A fitted model's guesses.

Formula, Symmetry, Functional, Result
rhombohedral HfIn17Mg, "R-3m, #166", ML-DFT (r2SCAN), plasma frequency 5.05 eV
HfScNb2FePd9, P4/mmm, ML-DFT (r2SCAN), plasma frequency 3.42 eV
tetragonal CaRh3Si, "P4mm, #99", ML-DFT (r2SCAN), plasma energy in r2SCAN 3.94 eV
orthorhombic Co5HfSb2, "Aem2, #39", ML-DFT (r2SCAN), plasma frequency 1.83 eV
tetragonal In4NiPt9Sr, "I4/mmm, #139", ML-DFT (r2SCAN), plasma frequency 3.40 eV
tetragonal Ge2RhRuSc, "I-4m2, #119", ML-DFT (r2SCAN), plasma frequency 4.57 eV
hexagonal Ga3In3Rh2Sc12, "P6_3, #173", ML-DFT (r2SCAN), plasma frequency 1.10 eV
La5Mg18Sc12Ta2Ti3, P4/mmm, ML-DFT (r2SCAN), plasma frequency 1.84 eV
monoclinic As2Bi2Ni3, "P2_1/c, #14", ML-DFT (r2SCAN), plasma frequency 3.69 eV
orthorhombic Sb3Sn3Zn2, "Pmm2, #25", ML-DFT (r2SCAN), plasma frequency 3.94 eV
trigonal Au8Pd3Pt3Sc, "P3m1, #156", ML-DFT (r2SCAN), plasma frequency 4.70 eV
orthorhombic AuNbTa6, "Cmmm, #65", ML-DFT (r2SCAN), plasma frequency 4.81 eV
Ti3CdFe, Cmcm, ML-DFT (r2SCAN), plasma frequency 2.62 eV
orthorhombic Ga3NiY, "Pnma, #62", ML-DFT (r2SCAN), plasma frequency 3.94 eV
trigonal Cu3P12ReSi8, "P3, #143", ML-DFT (r2SCAN), plasma frequency 1.12 eV
tetragonal Ca3LaPt4, "P4/mmm, #123", ML-DFT (r2SCAN), plasma frequency 4.50 eV